Approximate values from a learned model for materials that may not exist.

Formula	Theory	Remark	Work of adhesion Wad for rigid separation [J m-2]
crystalline MoTiC2 gate on amorphous HfSiO4	ML-r2SCAN meta-GGA	a learned potential made the glass	0.83
NiFe gate on amorphous Al2O3	ML-r2SCAN meta-GGA	a learned potential made the glass	1.63
AlTa gate on amorphous HfSiO4	ML-r2SCAN meta-GGA	a learned potential made the glass	1.26
Sr3Al gate on amorphous ZrO2	ML-r2SCAN meta-GGA	a learned potential made the glass	3.03
crystalline Ti3YC4 gate on amorphous Al2O3	ML-r2SCAN meta-GGA	a learned potential made the glass	3.44
AlSi on amorphous HfO2	ML-r2SCAN meta-GGA	a learned potential made the glass	2.45
Hf3Al gate on amorphous HfSiO4, with 4.5 interfacial O atoms per nm²	ML-r2SCAN meta-GGA	a learned potential made the glass	2.32
La3Ru on amorphous SiO2	ML-r2SCAN meta-GGA	a learned potential made the glass	2.50